Estimates, from a fitted model

Columns: ML-estimated melting temperature [kelvin]; ML-estimated thermal conductivity [W/mK]; ML-estimated enthalpy of formation from the elements [eV atom⁻¹]
Cu2Zr (P63/mmc, No. 194) is 1316 20 -0.18
AlCaPO5 is 1669 4.2 -3.24
Nb1.128Se1.75Te0.25 is 1588 2.2 -0.93
Cr3.2Pd0.8 is 1750 11 0.04
Mn0.33Mg0.8Sb is 1025 7.0 -0.36
In9Pt8La26 is 1310 2.3 -0.78
Fe2Cs is 818 5.3 0.28
Ag4Ba3Se5 is 1406 0.58 -1.25
CrB1.99Au0.01 (P6/mmm, No. 191) is 2417 40 -0.40
Ga8Mn4Ti3Se15 is 1146 1.6 -0.87
BiI0.23Br0.77 (C2/m, No. 12) is 629 0.66 -0.46
La23Cu7Al4 is 943 2.1 -0.23
Ga11Eu is 688 15 -0.25
Pr26Ru8Sn9 (P4/mbm) is 1249 0.9 -0.58
ZrSe0.63Te0.27 is 2071 5.9 -1.30
Tb5Al2 is 1286 3.8 -0.33